All results below come from a machine-learned surrogate that estimates what the named method would give; none is a calculation or measurement. Some random noise has been added.

The surrogate r²SCAN+rVV10 value of the relaxed separation work for the interface between Pd (001) and MoC (10-10) containing 2.7 atoms of S per square nanometre (remark: this method has passed no lab check, and failed one on pairs that react) is 2.8 J/m^2.
According to surrogate DFT-HSE06, the trapping energy (energy released when the neutral cluster binds one more neutral interstitial) for an interstitial Cr atom held at a vacant site bordered by two Zn in substitutional positions in diamond cubic Si equals about 2.4 eV.
The relaxed adhesion energy (work per area to split the interface, minimized over which surface keeps the impurity) obtained with surrogate DFT-r2SCAN for Sr (111)/TiAl-terminated Ti₃AlC (001) with a sheet density of 5.1e14 P atoms per cm² between film and substrate (remark: not checked against measurements) is 0.9 J/m^2.
Our surrogate DFT-HSE06 estimate of the capture energy (drop in energy on adding one neutral interstitial to the neutral cluster) for Si containing interstitial S attached to a single Se2V defect is about 3.89 eV.
The best-site segregation energy obtained with surrogate DFT-r2SCAN for interstitial Hf located at the Ge (111)/Rh₂Ge boundary (remark: an idealized interface) is -4.1 eV.
